Chapter 3 focuses on CrHg3(SCl2)2, with an ML-estimated band gap of 1.58 electron volts.

Chapter 3 focuses on Cu0.8Rh0.2, with an ML-estimated elastic constant C11 of 192 GPa.

Chapter 3 focuses on Rb2Bi9B3O19, with an ML-estimated average atomic volume of 15.60 Å³ per atom.

Chapter 3 focuses on PdBr6Ge, with an ML-estimated band gap of 1.40 electron volts.

Chapter 3 focuses on RbCaI3, with an ML-estimated band gap of 4.49 electron volts.

Chapter 3 focuses on La2NdFe3S8, with an ML-estimated formation enthalpy per atom of -1.57 eV atom⁻¹.

Chapter 3 focuses on Sc1.58Yb0.42Si2O7, with an ML-estimated thermal conductivity of 3.44 W m⁻¹ K⁻¹.

Chapter 3 focuses on ZrC0.8648N0.0752, with an ML-estimated bulk modulus B of 230 GPa.

Chapter 3 focuses on Gd3NbO7, with an ML-estimated elastic constant C11 of 305 GPa.

Chapter 3 focuses on Mo2SBr1.5Cl0.5, with an ML-estimated band gap of 1.24 electron volts.

Chapter 3 focuses on Mg11Ti10O31, with an ML-estimated band gap of 4.25 electron volts.

Chapter 3 focuses on Li2Y3H11, with an ML-estimated second-order elastic constant C33 of 84 GPa.